# Properties predicted by machine learning for materials that may not exist (not first-principles results)

Crystal; Space group; Functional; Result
Sr2ZnSe2F2; P-4m2; ML-r2SCAN shifted to the HSE06 gap; RI at 589 nm (polarization ⊥ c) 2.24
BaZn2In2; P4/nmm; ML-r2SCAN; cohesive energy Ec including the spin-orbit interaction 2.33 eV/atom
KPbZnCl4; P21/m; ML-r2SCAN + spin-orbit coupling; SOC-induced valence-band spin splitting 0.00 meV
Pd4CuSb; Cmmm; ML-r2SCAN; absorption cross section per unit volume of a small sphere in water from 700 to 1350 nm 5.12 μm²/μm³